Machine-learning estimates, not calculations

* ZnTe (F-43m), vacancy of Te next to interstitial K: ML-HSE06 hybrid DFT binding energy (positive if they attract) (between neutral defects) 0.5 eV
* zinc-blende ZnSe (F-43m), pair made of manganese in an interstitial position and sodium in an interstitial position: ML-predicted HSE06 hybrid DFT binding energy (positive if they attract) (between neutral defects) 0.58 eV
* 2H-moly disulfide (P6_3/mmc), pair made of boron substituting for molybdenum and beryllium in an interstitial position: ML-estimated HSE06 hybrid DFT binding energy (positive if they attract) (Fermi level at mid-gap) 3.01 eV
* rutile GeO2 (P42/mnm), interstitial H next to interstitial Li: ML-predicted HSE06 hybrid DFT (remark: shallow levels aren't counted) transition level below conduction band (+2/0) 0.13 eV